According to ML-r2SCAN + SOC, Ac2SbH3 (C2/m) has a r2SCAN band gap with spin-orbit coupling of 1.13 eV.

According to ML-r2SCAN + SOC, C7H8N6O2Te (I4_1/a) has a r2SCAN band gap with spin-orbit coupling of 3.28 eV.

According to ML-r2SCAN + SOC, NaGaTe2 (I-42d) has a r2SCAN band gap with spin-orbit coupling of 1.80 eV.

At the ML-r2SCAN + SOC level, Fr2SrCdCl6 (R-3) shows a r2SCAN band gap with spin-orbit coupling of 4.77 eV.